Values estimated by a neural network for materials that may not exist.

According to an ML model of a learned potential, amorphous Ge45Si10Se45 has a density of 4.35 g cm⁻³.

At the ML-r2SCAN meta-GGA level, c-BN(110) with a Hf2Ni overlayer shows an interfacial energy σ of 2.48 J m-2.

At the ML-r2SCAN+rVV10 with HSE06 band edges level, a hexagonal BN(0001)/La3TaO7(110) stack shows a valence band offset ΔE_v (positive if lower in La3TaO7) of -0.58 eV.

At the ML-r2SCAN meta-GGA level, Mn3Ni10Pd2Se20 [C2/m] shows an estimated energy band gap of 0.00 eV.

According to ML-r2SCAN+rVV10, RbLiScHfO3N [Pmma, #51] has a m_e* of 0.75 m0.

According to ML-HSE06 hybrid DFT, NaHfBeW3Cl13 [R-3] has a high-frequency dielectric constant ε_∞ of 3.39.

According to ML-r2SCAN+rVV10, InBH4 [F-43m, #216] has a modulus of elasticity in shear of 6.4 GPa.

According to ML-r2SCAN meta-GGA, Al2O3 covered by crystalline LaPt (remark: a learned potential made the glass; this method failed a lab check) has an effective work function of 3.41 eV.

At the ML-r2SCAN meta-GGA level, TiCuAu4 [Pmmm, #47] shows a modulus of elasticity in shear of 36.8 GPa.

At the ML-r2SCAN meta-GGA level, RhSi3P2 [P1] (temperature: 300) shows an isotope-pure κ_ph at room temperature, averaged over directions (BTE, r2SCAN) of 27.4 W/(m·K).

According to ML-r2SCAN with HSE06 band edges, Ca5Ag3 on Si(110) (remark: this method failed a lab check) has an E_c − E_F at the interface of 0.52 eV.

According to ML-r2SCAN meta-GGA, Hf3TiAl8 [R3m] has an estimated energy band gap of 0.00 eV.

According to ML-r2SCAN+rVV10 with HSE06 band edges, a film of Zn(0001) on RbF(100) (remark: this method failed a lab check) has an E_c − E_F at the interface of 2.92 eV.

At the ML-HSE06 hybrid DFT level, S replacing F in BaZnGaF7 [P2_1/c, #14] (remark: further charges may be stable) shows an E(-/0) - E_VBM of 3.72 eV.

At the ML-r2SCAN meta-GGA level, amorphous SiO2/HfO2 with an oxide layer of 75% Dy and 25% Li (remark: a learned potential made the glass; this method failed a lab check; the HfO2 is largely crystalline) shows a ΔV_th of -0.568 V.

At the ML-r2SCAN with HSE06 band edges level, antisite Cl on the O sublattice in terlinguaite (Hg2OCl) (remark: further charges may be stable) shows an E(0/+) - E_VBM of 1.79 eV.